ML estimates (not first-principles results):

| compound | symmetry | theory | result |
|---|---|---|---|
| PbSr$_3$I$_8$ | C222, No. 21 | ML-r2SCAN+rVV10 | hole effective mass m$_h$* 1.70 m_e |
| Zr$_2$Lu$_3$TmCa$_2$S$_{12}$ | I4/mmm, No. 139 | ML-HSE06 with spin-orbit coupling where it matters, averaged at 300 K, over all directions | average effective mass of holes with the HSE06 hybrid functional 0.86 m_e |
| La$_4$O$_2$Se$_3$F$_2$ | P$\bar{3}$m1, No. 164 | ML-r2SCAN meta-GGA | hole effective mass m$_h$* 1.52 m_e |
| Rb$_2$GeO$_6$H$_6$ | R$\bar{3}$, No. 148 | ML-r2SCAN meta-GGA | hole effective mass m$_h$* 10.5 m_e |
| Sr4Sb2SiSe11 | Amm2 | ML-r2SCAN+rVV10 | hole effective mass m$_h$* 1.59 m_e |
| C$_5$H$_4$NBr$_3$ | C2/m, No. 12 | ML-r2SCAN+rVV10 | hole effective mass m$_h$* 4.0 m_e |
| NaPbGaF6 | P-31c | ML-r2SCAN meta-GGA | hole effective mass m$_h$* 1.21 m_e |
| TiGaF$_5$ | C2/c, No. 15 | ML-r2SCAN+U | hole effective mass m$_h$* 1.51 m_e |
| Cr$_3$TiMg$_3$At$_3$Se$_8$ | R3m, No. 160 | ML-r2SCAN+rVV10 | hole effective mass m$_h$* 1.20 m_e |
| monoclinic LiSbP₂O₈ | C2/m, #12 | ML-r2SCAN meta-GGA | hole effective mass m$_h$* 2.54 m_e |
| SrYLiS3 | Cmcm | ML-r2SCAN+rVV10, without spin-orbit coupling, averaged at 300 K, over all directions | mean hole effective mass m$_h$* 1.08 m_e |
| NiSi$_{64}$ | P$\bar{4}$3m, No. 215 | ML-r2SCAN meta-GGA | hole effective mass m$_h$* 0.43 m_e |
| NpCuLiSe$_3$ | Cmcm, No. 63 | ML-r2SCAN meta-GGA | hole effective mass m$_h$* 1.93 m_e |
| C10H10ThP3O5 | I-42m | ML-r2SCAN+rVV10 | hole effective mass m$_h$* 4.6 m_e |
| BaRaAl4O8 | Imm2 | ML-r2SCAN meta-GGA | hole effective mass m$_h$* 5.7 m_e |
| Co3Fe(VO4)4 | P212121 | ML-r2SCAN+U | hole effective mass m$_h$* 11.0 m_e |
| Sc$_2$BrClO$_2$ | R3m, No. 160 | ML-r2SCAN+rVV10 | hole effective mass m$_h$* 1.44 m_e |
| CdNaFrH$_4$ | P2$_1$/m, No. 11 | ML-r2SCAN meta-GGA | hole effective mass m$_h$* 1.59 m_e |
| Sr3CoNbO7 | P1 | ML-r2SCAN+U | hole effective mass m$_h$* 1.00 m_e |
| AuPtCs$_3$SO$_6$ | C2, No. 5 | ML-r2SCAN+rVV10 | hole effective mass m$_h$* 4.1 m_e |
| Ag3V4O12 | P1 | ML-r2SCAN meta-GGA | hole effective mass m$_h$* 6.7 m_e |
| InMnYBr$_6$ | P4$_2$/mcm, No. 132 | ML-r2SCAN+U+rVV10 | hole effective mass m$_h$* 1.37 m_e |
| SnMg$_2$SO$_6$ | P1, No. 1 | ML-r2SCAN+U | hole effective mass m$_h$* 2.43 m_e |
| SnRbP$_2$Se$_5$Te$_2$ | C2, No. 5 | ML-r2SCAN+rVV10 | hole effective mass m$_h$* 1.67 m_e |